Task: estimate the ML-r2SCAN+rVV10 result for bilayer CdC2NH2Se (remark: this method failed a lab check).
Answer: reversible work of separation per unit interface area 0.29 J m-2

Task: estimate the ML-r2SCAN+rVV10 result for double-layer AgC2S2O6F6 (remark: this method failed a lab check).
Answer: reversible work of separation per unit interface area 0.16 J m-2

Q: What does ML-r2SCAN+rVV10 give for double-layer YSe2 (remark: this method failed a lab check)?
A: The reversible work of separation per unit interface area is 0.35 J m-2.

Q: What does ML-r2SCAN+rVV10 give for double-layer Na2Hf(OH)6 (remark: this method failed a lab check)?
A: The reversible work of separation per unit interface area is 0.46 J m-2.

Q: What does ML-r2SCAN+rVV10 give for double-layer VS2I2 (remark: this method failed a lab check)?
A: The reversible work of separation per unit interface area is 0.22 J m-2.

Q: What does ML-r2SCAN+rVV10 give for double-layer AgCSO3F3 (remark: this method failed a lab check)?
A: The reversible work of separation per unit interface area is 0.15 J m-2.

Task: estimate the ML-r2SCAN+rVV10 result for bilayer TaRuTe4 (remark: this method failed a lab check).
Answer: reversible work of separation per unit interface area 0.36 J m-2

Task: estimate the ML-r2SCAN+rVV10 result for bilayer ZnC4H2O4(H2O)2 (remark: this method failed a lab check).
Answer: reversible work of separation per unit interface area 0.62 J m-2

Task: estimate the ML-r2SCAN+rVV10 result for double-layer MgPTe3 (remark: this method failed a lab check).
Answer: reversible work of separation per unit interface area 0.25 J m-2

Task: estimate the ML-r2SCAN+rVV10 result for double-layer VPtS5 (remark: this method failed a lab check).
Answer: reversible work of separation per unit interface area 0.35 J m-2

Q: What does ML-r2SCAN+rVV10 give for double-layer ReLi2Cl6 (remark: this method failed a lab check)?
A: The reversible work of separation per unit interface area is 0.22 J m-2.

Task: estimate the ML-r2SCAN+rVV10 result for double-layer Sb3Se2 (remark: this method failed a lab check).
Answer: reversible work of separation per unit interface area 0.38 J m-2

Task: estimate the ML-r2SCAN+rVV10 result for bilayer Co(SH)2 (remark: this method failed a lab check).
Answer: reversible work of separation per unit interface area 0.49 J m-2

Task: estimate the ML-r2SCAN+rVV10 result for double-layer ThSe2 (remark: this method failed a lab check).
Answer: reversible work of separation per unit interface area 0.31 J m-2

Task: estimate the ML-r2SCAN+rVV10 result for double-layer InOI (remark: this method failed a lab check).
Answer: reversible work of separation per unit interface area 0.23 J m-2

Task: estimate the ML-r2SCAN+rVV10 result for double-layer Mn2CoSe4 (remark: this method failed a lab check).
Answer: reversible work of separation per unit interface area 0.48 J m-2

Q: What does ML-r2SCAN+rVV10 give for double-layer Co(OH)2 (remark: this method failed a lab check)?
A: The reversible work of separation per unit interface area is 0.62 J m-2.

Q: What does ML-r2SCAN+rVV10 give for double-layer LiReO2F4 (remark: this method failed a lab check)?
A: The reversible work of separation per unit interface area is 0.30 J m-2.

Q: What does ML-r2SCAN+rVV10 give for double-layer CuC6Br6H4O2 (remark: this method failed a lab check)?
A: The reversible work of separation per unit interface area is 0.22 J m-2.

Q: What does ML-r2SCAN+rVV10 give for double-layer As2S3 (remark: this method failed a lab check)?
A: The reversible work of separation per unit interface area is 0.26 J m-2.

Task: estimate the ML-r2SCAN+rVV10 result for double-layer VTeS3 (remark: this method failed a lab check).
Answer: reversible work of separation per unit interface area 0.35 J m-2

Task: estimate the ML-r2SCAN+rVV10 result for double-layer NbTe2 (remark: this method failed a lab check).
Answer: reversible work of separation per unit interface area 0.45 J m-2

Q: What does ML-r2SCAN+rVV10 give for double-layer SnP2Se4 (remark: this method failed a lab check)?
A: The reversible work of separation per unit interface area is 0.28 J m-2.

Q: What does ML-r2SCAN+rVV10 give for bilayer Zr5As2S4 (remark: this method failed a lab check)?
A: The reversible work of separation per unit interface area is 0.38 J m-2.